Neural-network predictions for known or invented materials

YZn7As2 (I-43m) was studied in ML-r²SCAN, where its shear wave velocity equals 1.90 km s⁻¹.
ordered BaZn<sub>2</sub>Al<sub>0.5</sub>In<sub>1.5</sub> (#115) was studied in ML-r²SCAN, where its shear wave velocity equals 2.06 km s⁻¹.
Within ML-r2SCAN+rVV10, BaCa2Al2Sb4 (C2/m) is found to have a shear wave velocity of 2.08 km s⁻¹.
F<sub>8</sub>AgSb<sub>5</sub> (#82) was studied in ML-r2SCAN+rVV10, where its shear wave velocity equals 1.172 km s⁻¹.
La<sub>2</sub>YbPt<sub>9</sub> (#166) was studied in ML-r²SCAN, where its shear wave velocity equals 1.88 km s⁻¹.
Co<sub>2</sub>(SbO<sub>4</sub>)F (#15) was studied in ML-r2SCAN+U, where its shear wave velocity equals 3.12 km s⁻¹.
TaNb<sub>8</sub>CrMo<sub>6</sub> (#123) was studied in ML-r²SCAN, where its shear wave velocity equals 2.70 km s⁻¹.
Within ML-r²SCAN, CaY<sub>2</sub>Zn<sub>2</sub>AgIn<sub>3</sub> (#38) is found to have a shear wave velocity of 2.34 km s⁻¹.